Compound; Method; Remark; Result
Si0.25Ge0.75/Si0.21875Ge0.78125 on Si0.40625Ge0.59375(001); ML-HSE06+SOC; this method failed a lab check; CBM of Si0.21875Ge0.78125 relative to Si0.25Ge0.75 0.02 eV
In0.9375Al0.0625As0.1875P0.8125/Ge on Ge(110); ML-HSE06+SOC; this method failed a lab check; CBM of Ge relative to In0.9375Al0.0625As0.1875P0.8125 0.06 eV
In0.25Ga0.75As0.25P0.75/In0.25Al0.75As0.375P0.625 interface, coherently strained to (001)-oriented InP; ML-HSE06+SOC; this method failed a lab check; CBM of In0.25Al0.75As0.375P0.625 relative to In0.25Ga0.75As0.25P0.75 0.12 eV
Ga0.625In0.375As/Ga0.1875Al0.8125P interface, coherently strained to (001)-oriented In0.344Ga0.656P; ML-HSE06+SOC; this method failed a lab check; CBM of Al0.8125Ga0.1875P relative to In0.375Ga0.625As 0.06 eV
In0.125Al0.25Ga0.625Sb/In0.375Al0.625As0.9375P0.0625 interface, coherently strained to (001)-oriented In0.6875Al0.3125As; ML-HSE06+SOC; this method failed a lab check; CBM of In0.375Al0.625As0.9375P0.0625 relative to In0.125Al0.25Ga0.625Sb -0.29 eV
Ga0.5625Al0.4375As/In0.125Al0.25Ga0.625P interface, coherently strained to (001)-oriented GaP; ML-HSE06+SOC; this method failed a lab check; CBM of In0.125Al0.25Ga0.625P relative to Al0.4375Ga0.5625As 0.00 eV
Sn0.03125Si0.96875/AlSb0.1875P0.8125 interface, coherently strained to (110)-oriented Ge; ML-HSE06+SOC; this method failed a lab check; CBM of AlP0.8125Sb0.1875 relative to Si0.96875Sn0.03125 0.22 eV
AlN/In0.1875Ga0.8125N on In0.125Al0.875N(0001); ML-HSE06+SOC; this method failed a lab check; CBM of In0.1875Ga0.8125N relative to AlN -1.58 eV
Cd0.4375Hg0.5625Se/AlSb0.8125As0.1875 interface, coherently strained to (001)-oriented InP; ML-HSE06+SOC; this method failed a lab check; CBM of AlAs0.1875Sb0.8125 relative to Hg0.5625Cd0.4375Se 1.45 eV
InAs/In0.375Al0.5Ga0.125As interface, coherently strained to (110)-oriented InAs0.75P0.25; ML-HSE06+SOC; this method failed a lab check; CBM of In0.375Al0.5Ga0.125As relative to InAs 0.41 eV
Al0.4375Ga0.5625As0.6875P0.3125/ZnS0.375Se0.625 on In0.25Al0.75As(001); ML-HSE06+SOC; this method failed a lab check; CBM of ZnS0.375Se0.625 relative to Al0.4375Ga0.5625As0.6875P0.3125 -0.15 eV
Al0.125Ga0.875As0.5625Sb0.4375/In0.1875Al0.8125As0.5625Sb0.4375 interface, coherently strained to (001)-oriented Al0.5Ga0.5Sb; ML-HSE06+SOC; this method failed a lab check; CBM of In0.1875Al0.8125As0.5625Sb0.4375 relative to Al0.125Ga0.875As0.5625Sb0.4375 0.62 eV
Ga0.1875Al0.8125As/Al0.0625In0.9375P interface, coherently strained to (001)-oriented InP; ML-HSE06+SOC; this method failed a lab check; CBM of In0.9375Al0.0625P relative to Al0.8125Ga0.1875As -0.31 eV
In0.1875Ga0.8125Sb/MgSe0.75Te0.25 on In0.75Al0.25As(001); ML-HSE06+SOC; this method failed a lab check; CBM of MgSe0.75Te0.25 relative to In0.1875Ga0.8125Sb 0.33 eV
In0.9375Al0.0625As0.875Sb0.125/GaSb on InP(001); ML-HSE06+SOC; this method failed a lab check; CBM of GaSb relative to In0.9375Al0.0625As0.875Sb0.125 0.95 eV
In0.5625Al0.1875Ga0.25As/CdSe0.5625S0.4375 interface, coherently strained to (001)-oriented InP; ML-HSE06+SOC; this method failed a lab check; CBM of CdS0.4375Se0.5625 relative to In0.5625Al0.1875Ga0.25As -0.18 eV
InAs/In0.0625Al0.4375Ga0.5Sb on InAs(110); ML-HSE06+SOC; this method failed a lab check; CBM of In0.0625Al0.4375Ga0.5Sb relative to InAs 1.25 eV
GaSb0.9375As0.0625/Al0.4375In0.5625As interface, coherently strained to (001)-oriented In0.5Al0.5As; ML-HSE06+SOC; this method failed a lab check; CBM of In0.5625Al0.4375As relative to GaAs0.0625Sb0.9375 -0.41 eV
Ge/Si0.3125Ge0.6875 on Si0.28125Ge0.59375Sn0.125(001); ML-HSE06+SOC; this method failed a lab check; CBM of Si0.3125Ge0.6875 relative to Ge -0.12 eV
In0.1875Ga0.8125As/CdS0.4375Se0.5625 on GaAs(001); ML-HSE06+SOC; this method failed a lab check; CBM of CdS0.4375Se0.5625 relative to In0.1875Ga0.8125As -0.39 eV
Al0.3125Ga0.6875As0.6875P0.3125/GaP0.1875As0.8125 interface, coherently strained to (001)-oriented GaAs; ML-HSE06+SOC; this method failed a lab check; CBM of GaAs0.8125P0.1875 relative to Al0.3125Ga0.6875As0.6875P0.3125 -0.20 eV
Si0.71875Ge0.25Sn0.03125/Hg0.375Zn0.625S on GaAs(110); ML-HSE06+SOC; this method failed a lab check; CBM of Hg0.375Zn0.625S relative to Si0.71875Ge0.25Sn0.03125 -0.38 eV
GaP0.375As0.625/Ge interface, coherently strained to (001)-oriented GaAs; ML-HSE06+SOC; this method failed a lab check; CBM of Ge relative to GaAs0.625P0.375 -0.20 eV
Al0.75Ga0.25As0.5625Sb0.4375/Al0.125In0.875As interface, coherently strained to (001)-oriented In0.625Al0.375As; ML-HSE06+SOC; this method failed a lab check; CBM of In0.875Al0.125As relative to Al0.75Ga0.25As0.5625Sb0.4375 -0.96 eV